Machine-learning estimates, not calculations

CoPt(001) on top of InPO4(010)
functional: ML-predicted r²SCAN+rVV10
remark: this method failed a lab check: work of separation
interface separation energy: 1.5 J/m^2

V3Ge(111) on top of Si(111)
functional: ML-predicted r²SCAN+rVV10
remark: this method failed a lab check: work of separation
interface separation energy: 4.3 J/m^2

MnSb(10-10) on top of SiO2(100) (P41212)
functional: ML-predicted r²SCAN+rVV10
remark: this method failed a lab check: work of separation
interface separation energy: 1.5 J/m^2

KI(100) on top of CaF2(110)
functional: ML-predicted r²SCAN+rVV10
interface separation energy: 0.3 J/m^2

Nb5N6(10-10) on top of Rh(100)
functional: ML-predicted r²SCAN+rVV10
interface separation energy: 4.7 J/m^2

Mo2C(010) on top of YH2(110)
functional: ML-predicted r²SCAN+rVV10
interface separation energy: 2.9 J/m^2

InF3(10-14) on top of Gd2Sn2O7(110)
functional: ML-predicted r²SCAN+rVV10
interface separation energy: 2 J/m^2

Fm-3m NiSi2(111) on Fm-3m ScN(100)
functional: ML-predicted r²SCAN+rVV10
remark: this method failed a lab check: work of separation
interface separation energy: 1.6 J/m^2

Tm(0001) on top of PtGe2(101)
functional: ML-predicted r²SCAN+rVV10
interface separation energy: 3.6 J/m^2

LaN(100) on top of Sr3P2O8(01-12)
functional: ML-predicted r²SCAN+rVV10
interface separation energy: 0.8 J/m^2

Co2Al9(001) on top of Nb(110)
functional: ML-predicted r²SCAN+rVV10
interface separation energy: 3.9 J/m^2

Mo3B2(201) on top of RbN3(001)
functional: ML-predicted r²SCAN+rVV10
remark: this method failed a lab check: work of separation
interface separation energy: 0.9 J/m^2

Sr3BiN(110) on top of ZnP2(001)
functional: ML-predicted r²SCAN+rVV10
interface separation energy: 1 J/m^2

P21/m V2O5(001) on Fddd Ag2SeO4(001)
functional: ML-predicted r²SCAN+rVV10
interface separation energy: 0.4 J/m^2

Ta2Se3(10-1) on top of CrB(111)
functional: ML-predicted r²SCAN+rVV10
interface separation energy: 1 J/m^2

CdBr2(0001) [4H polytype] on top of CaMg2N2(10-11)
functional: ML-predicted r²SCAN+rVV10
interface separation energy: 0.3 J/m^2

P6/mmm LaGa2(0001) on Pnma Co2Si(001)
functional: ML-predicted r²SCAN+rVV10
interface separation energy: 3.3 J/m^2

CaF2(111) on top of Mg2V2O7(001)
functional: ML-predicted r²SCAN+rVV10
interface separation energy: 1 J/m^2

CdBr2(0001) [4H polytype] on top of MgTe2O5(010)
functional: ML-predicted r²SCAN+rVV10
interface separation energy: 0.2 J/m^2

NiSi(011) on top of Mo3Ge(100)
functional: ML-predicted r²SCAN+rVV10
interface separation energy: 4.1 J/m^2

Au(001) on LaGaO3(120) (orthorhombic perovskite structure)
functional: ML-predicted r²SCAN+rVV10
remark: this method failed a lab check: a work of adhesion's change between two substrates
work of interfacial separation per unit area: 0.9 J/m^2

R-3m Bi4Se3(0001) on R-3c TeO3(0001)
functional: ML-predicted r²SCAN+rVV10
remark: this method failed a lab check: work of separation
interface separation energy: 1.9 J/m^2

In2S3(001) on top of cubic ZnS(100)
functional: ML-predicted r²SCAN+rVV10
interface separation energy: 0.9 J/m^2

SnO2(100) on top of Cu2HgSiSe4(110)
functional: ML-predicted r²SCAN+rVV10
interface separation energy: 0.3 J/m^2